Calculated results with some random noise added

Compound	Space group	Case	Functional	Remark	Result
cubic Y2O3	Ia-3	F on O's site next to Hf on Y's site	approximate HSE	-	transition level below conduction band (0/-1) 0.62 eV
wurtzite GaN	P63mc	Al on Ga's site next to a vacancy of Ga	approximate HSE	-	transition level above valence band (0/-1) 1.66 eV
monoclinic ZrO2	P21/c	Nb on Zr's site next to interstitial O	approximate HSE	Nb_Zr–O_i(+1) is lower with its parts further apart	transition level above valence band (+1/-1) 1.99 eV
Hf1 O4 Si1	I41/amd, no. 141	B_Si-H_i pair	approximate HSE	-	binding energy (positive if they attract) (Fermi level at mid-gap) 1.29 eV
Al1 As1	F-43m, no. 216	diffusion of interstitial molybdenum, zinc-blende, neutral charge state	approximate r²SCAN	At the highest saddle the closed shell isn't the lowest electronic state; If the spin changes on the way, to 4 unpaired electrons, the barrier in r2SCAN could be as low as 2.25 eV; If the spin changes on the way, to 4 unpaired electrons, the barrier in HSE06 could be as low as 2.22 eV; If the spin changes on the way, to 2 unpaired electrons, the barrier in r2SCAN in the smaller cell could be as low as 2.72 eV	migration barrier (in all three dimensions) 3.07 eV
Ge	Fd-3m, no. 227	diffusion of interstitial sulfur, diamond-cubic, neutral charge state	approximate HSE	-	migration barrier (in all three dimensions) 1.74 eV
monoclinic HfO2	-	Al_Hf-Lu_Hf pair	approximate HSE	the host may rearrange around Al_Hf–Lu_Hf(0)	binding energy (positive if they attract) (Al_Hf(0) + Lu_Hf(0) → Al_Hf–Lu_Hf(0)) 1 eV
CuAu-I ordered InGaAs2	P-4m2	Si on Ga's site next to Zn on Ga's site, an ordered alloy	approximate HSE	-	binding energy (positive if they attract) (between neutral defects) 1.21 eV
low quartz (SiO2)	-	Mg_Si-K_i pair	approximate HSE	the host may rearrange around K_i(-1)	binding energy (positive if they attract) (Fermi level at the conduction band's bottom) 0.25 eV
rutile TiO2	P42/mnm	O vacancy	approximate HSE	sensitive to the host's soft mode	transition level above valence band (+2/+1) 3.29 eV
Hf1 O4 Zr1	Pc, no. 7	Al_Zr-Sc_Hf pair, ordered alloy structure	approximate HSE	the host may rearrange around Al_Zr–Sc_Hf(0); Al_Zr–Sc_Hf can rearrange into a lower defect	binding energy (positive if they attract) (Al_Zr(0) + Sc_Hf(0) → Al_Zr–Sc_Hf(0)) 1.97 eV
InGaZnO4	P2/m	Al on Zn's site next to N on O's site, an ordered alloy	approximate HSE	Al_Zn–N_O(+5) has rearranged away from the named sites; Al_Zn–N_O(+5) may not be converged; the host may rearrange around Al_Zn–N_O(+5)	transition level above valence band (+5/+1) 0.83 eV
cubic Sc2O3	-	Zr_Sc-V_O pair	approximate HSE	-	binding energy (positive if they attract) (Zr_Sc(+1) + v_O(+2) → Zr_Sc–v_O(+3)) -0.81 eV
bixbyite In2O3	Ia-3, no. 206	Ti_In-V_In pair	approximate HSE	-	binding energy (positive if they attract) (between neutral defects) 1.04 eV
zinc-blende InP	-	Be_In-Be_In pair	approximate HSE	the host may rearrange around Be_In–Be_In(0)	binding energy (positive if they attract) (between neutral defects) 0.61 eV
rhombohedral LaAlO3	R-3c	N on O's site next to interstitial H	approximate HSE	-	binding energy (positive if they attract) (N_O(-1) + H_i(-1) → N_O–H_i(-2)) -0.01 eV
rutile SnO2	-	F_O-V_Sn pair	approximate HSE	the host may rearrange around F_O–v_Sn(0); F_O–v_Sn can rearrange into a lower defect	transition level above valence band (0/-2) 1.62 eV
hexagonal BN	-	B_N-O_N pair	approximate HSE	-	transition level below conduction band (+1/0) 3.67 eV
Al2 O3	C2/m, no. 12	vacancy-assisted diffusion of substitutional carbon on oxygen sites, θ-phase, 2- charge state	approximate HSE	At the highest saddle the closed shell isn't the lowest electronic state	migration barrier (along [0 1 0]) 3.98 eV
molybdenite (MoS2)	P63/mmc, no. 194	P_S-V_Mo pair	approximate HSE	P_S–v_Mo(0) can rearrange into a lower defect; P_S–v_Mo(-1) can rearrange into a lower defect; P_S–v_Mo can rearrange into a lower defect	transition level above valence band (0/-1) 0.9 eV
N2 O1 Si2	Cmc21, no. 36	diffusion of interstitial beryllium, orthorhombic, 2+ charge state	approximate r²SCAN	-	migration barrier (along [0 0 1]) 1.13 eV
zinc-blende GaAs	F-43m, no. 216	Sn_Ga-V_As pair	approximate HSE	Sn_Ga–v_As can rearrange into a lower defect; v_As can rearrange into a lower defect	binding energy (positive if they attract) (Sn_Ga(+1) + v_As(+1) → Sn_Ga–v_As(+2)) 0.25 eV
sphalerite ZnSe	-	V_Zn-H_i pair	approximate HSE	the host may rearrange around v_Zn–H_i(+1)	binding energy (positive if they attract) (v_Zn(0) + H_i(+1) → v_Zn–H_i(+1)) 0.9 eV
rock-salt MgO	-	Sc_Mg-V_O pair	approximate HSE	-	transition level above valence band (+3/+2) 1.69 eV
zinc-blende SiGe	F-43m, no. 216	As_Si-P_Ge pair, ordered alloy structure	approximate HSE	As_Si–P_Ge(+2) can rearrange into a lower defect; As_Si–P_Ge can rearrange into a lower defect	transition level above valence band (+2/+1) 0.8 eV
Ge1 O2	P42/mnm, no. 136	vacancy-assisted diffusion of substitutional silicon on germanium sites, rutile, 4- charge state	approximate HSE	-	migration barrier (along [0 0 1]) 3.12 eV
4H-SiC	P63mc	S on C's site next to interstitial H	approximate HSE	-	binding energy (positive if they attract) (S_C(+2) + H_i(-1) → S_C–H_i(+1)) 1.42 eV
beta-Ga2O3	-	V_Ga-H_i pair	approximate HSE	v_Ga–H_i(+2) can rearrange into a lower defect; the host may rearrange around v_Ga–H_i(+2); the host may rearrange around v_Ga–H_i(+1); v_Ga–H_i can rearrange into a lower defect	transition level above valence band (+2/+1) 0.7 eV
β-Si3N4	-	Si_N-V_N pair	approximate HSE	-	transition level above valence band (0/-2) 3.42 eV
ZrN	Fm-3m	P migration by the vacancy mechanism, rock-salt, on N's site, paired with a vacancy of N	approximate r²SCAN	-	migration barrier (in all three dimensions) 3.68 eV
diamond cubic Si	Fd-3m, no. 227	Ge_Si-O_i pair	approximate HSE	-	binding energy (positive if they attract) (between neutral defects) 0.06 eV
cubic CaF2	-	O_F-V_Ca pair	approximate HSE	O_F–v_Ca(-3) may not be converged; O_F–v_Ca can rearrange into a lower defect	binding energy (positive if they attract) (O_F(-1) + v_Ca(-2) → O_F–v_Ca(-3)) -2.15 eV